{"formula": "In6Ga2SeS7", "sg": "#9", "case": "300 K", "xc": "ML-r2SCAN+rVV10", "isotopically pure lattice thermal conductivity [W/(m K)]": 1.49}
{"formula": "Na3YO3", "sg": "#148", "case": "temperature: 300", "xc": "ML-r2SCAN meta-GGA", "mean lattice thermal conductivity with one isotope of each element at 300 K by the Boltzmann equation in r2SCAN [W/(m K)]": 4.9}
{"formula": "La3Ti2O7", "sg": "#139", "case": "(101) facet", "xc": "ML-r2SCAN meta-GGA", "work function [eV]": 2.42}
{"formula": "Bi2VTe4", "sg": "R-3m", "case": "(10-14) surface", "xc": "ML-r2SCAN+rVV10", "ionization potential [eV]": 4.48}
{"formula": "SrBi2O4", "sg": "C2/m", "case": "interstitial O", "xc": "ML-r2SCAN with HSE06 band edges", "remark": "further charges may be stable", "transition level above valence band (0/-1) [eV]": 1.85}
{"formula": "Y3O4Cl", "sg": "#63", "xc": "ML-HSE06 hybrid DFT", "electronic permittivity": 3.36}
{"formula": "germanium with an amorphous In0.6Zn0.4O1.3 overlayer", "xc": "ML-r2SCAN with hybrid band edges", "remark": "a learned potential made the glass; this method failed a lab check", "electron barrier [eV]": -0.70}
{"formula": "film of iridium(001) on antifluorite-type lithium oxide (110)", "xc": "ML-r2SCAN+rVV10", "remark": "this method failed a lab check", "work of separation [J/m²]": 1.73}